Al0.1875Ga0.8125As0.9375Sb0.0625/InAs on Ge(110) / ML-HSE06+SOC (remark: this method failed a lab check) / electron barrier from the first layer into the second: -0.7 eV
W₃O₅ [P3̄m1, #164] / ML-r2SCAN meta-GGA / shear modulus: 85 GPa
Ti₂MoPd [P4/mmm, #123] / ML-r2SCAN, quasi-harmonic to first order / mean linear thermal expansion at 300 K by r2SCAN: 8 10⁻⁶/K
amorphous Ga29S49Te22 / ML-r2SCAN+D3 (remark: a learned potential made the glass) / formation energy: -0.4 eV/atom
Ge₀.₇₅Si₀.₂₅/In₀.₃₇₅Al₀.₄₃₇₅Ga₀.₁₈₇₅P heterostructure (substrate: Si₀.₅Ge₀.₅(001)) / ML-HSE06+SOC (remark: this method failed a lab check) / hole barrier from the first layer into the second: 1.0 eV
Sm₂Th₂UO₁₀ [R3̄m, #166] / ML-PBEsol+U / static dielectric constant: 22
CsCr₃S₃ [P6₃/m, #176], v_S, under the most favorable growth conditions for the defect / ML-r2SCAN with HSE06 band edges (remark: further charges may be stable) / formation energy with Fermi level in mid gap: 1.7 eV
Ca₂₇Po₂Se₂₅ [Immm, #71], v_Se⁰, Se-rich limit / ML-r2SCAN meta-GGA / formation energy: 5.1 eV